Machine-learning estimates, not calculations

Formula  Space group  System  Method  Result
monoclinic zirconium(IV) oxide  P21/c  complex formed by C replacing O and W replacing Zr  ML-DFT-HSE06  binding energy (positive if they attract) (between neutral defects) 3.4 eV
wurtzite beryllium monoxide  -  complex formed by Na replacing Be and a vacant O site  estimated DFT-HSE06  binding energy (positive if they attract) (Na_Be(-1) + v_O(+2) → Na_Be–v_O(+1)) 3.82 eV
MgO  Fm-3m  S on O's site next to Sc on Mg's site  ML-estimated DFT-HSE06  binding energy (positive if they attract) (between neutral defects) 0.2 eV
cubic boron monoarsenide  F-43m  complex formed by Be replacing B and Cu replacing B  surrogate DFT-HSE06  binding energy (positive if they attract) (Be_B(-1) + Cu_B(+1) → Be_B–Cu_B(0)) 0.46 eV